Surrogate-model predictions

Compound  Functional  Remark  Result
Ta2Se3(10-1) grown on CaO2(001)  estimated r2SCAN+rVV10  this method failed a lab check: work of separation  work of interfacial separation 0.4 J m⁻²
Fe3Al(100) grown on Co3O4(100)  estimated r2SCAN+rVV10  this method failed a lab check: work of separation  work of interfacial separation 4.2 J m⁻²
Rh2S3(100) grown on LiRhO2(10-14)  estimated r2SCAN+rVV10  -  work of interfacial separation 1.5 J m⁻²
Nb2C(100) grown on K2PdCl4(111)  estimated r2SCAN+rVV10  this method failed a lab check: work of separation  work of interfacial separation 2.5 J m⁻²
Cu(100) grown on SiC2N4(100)  estimated r2SCAN+rVV10  this method failed a lab check: work of separation  work of interfacial separation 1 J m⁻²
IrGe4(10-11) grown on SiC(100) [F-43m]  estimated r2SCAN+rVV10  this method failed a lab check: work of separation  work of interfacial separation 3.9 J m⁻²
Pt(100) grown on NbPd3(001)  estimated r2SCAN+rVV10  -  work of interfacial separation 6.7 J m⁻²
CaTi2O4(001) grown on PtCoO2(11-20)  estimated r2SCAN+rVV10  -  work of interfacial separation 3.1 J m⁻²
film of Ta(110) on Mo5Si3(101)  estimated r2SCAN+rVV10  this method has passed no lab check, and failed one on pairs that react  work of separation (WoS) 4.8 J m⁻²
Pd3Sn(110) grown on Ca(100)  estimated r2SCAN+rVV10  -  work of interfacial separation 3 J m⁻²
ThRh3(100) grown on PbS(100)  estimated r2SCAN+rVV10  this method failed a lab check: work of separation  work of interfacial separation 3.1 J m⁻²
Pnma Ni2Si(100) on P-3m1 Ta2C(10-10)  estimated r2SCAN+rVV10  -  work of interfacial separation 5.2 J m⁻²
Pm-3m SrHg(110) on F-43m CdTe(110)  estimated r2SCAN+rVV10  this method failed a lab check: work of separation  work of interfacial separation 1 J m⁻²
NdS(100) grown on Cu3Al(001)  estimated r2SCAN+rVV10  -  work of interfacial separation 1.7 J m⁻²
P3221 SiO2(01-11) on F-43m AlSb(110)  estimated r2SCAN+rVV10  -  work of interfacial separation 0.8 J m⁻²
V(110) grown on LaYO3(100)  estimated r2SCAN+rVV10  this method failed a lab check: work of separation  work of interfacial separation 2.3 J m⁻²
In(001) grown on TaON(11-1)  estimated r2SCAN+rVV10  this method failed a lab check: work of separation  work of interfacial separation 0.7 J m⁻²
ZrAl3(101) grown on WSi2(110)  estimated r2SCAN+rVV10  -  work of interfacial separation 3.2 J m⁻²
C2/m Ta2Te3(20-1) on P63mc GaN(11-20)  estimated r2SCAN+rVV10  this method failed a lab check: work of separation  work of interfacial separation 0.3 J m⁻²
Co2Si(001) grown on Hf3Ge2(110)  estimated r2SCAN+rVV10  -  work of interfacial separation 4.6 J m⁻²
Co2B(101) grown on Au(100)  estimated r2SCAN+rVV10  -  work of interfacial separation 3.1 J m⁻²
BaWO4(101) grown on Sr2SnS4(100)  estimated r2SCAN+rVV10  -  work of interfacial separation 0.5 J m⁻²
LaH2(111) grown on YCuS2(001)  estimated r2SCAN+rVV10  this method failed a lab check: work of separation  work of interfacial separation 0.9 J m⁻²
Co2MnSi(110) grown on ZnSnP2(100)  estimated r2SCAN+rVV10  this method failed a lab check: work of separation  work of interfacial separation 2 J m⁻²